formula  symmetry  functional  lightness (L*)
Mg2Ga2Tb  I4/mmm, #139  ML-r²SCAN  80.4
Ag3Ca2  Cmce, #64  ML-r²SCAN  89.1
PdKRbAs  Fddd, #70  ML-r2SCAN+rVV10  56.7
RhAu2Ca  Fm-3m, #225  ML-r²SCAN  80.7
Ac2ZrMn5Ga6Rh2  Pm  ML-r²SCAN  77.8
AlMn2Br8  Fm-3m, #225  ML-r2SCAN+U  37.2
RhIrZrGe  F-43m  ML-r²SCAN  74.0
SrPtAs  P63/mmc  ML-r²SCAN  76.4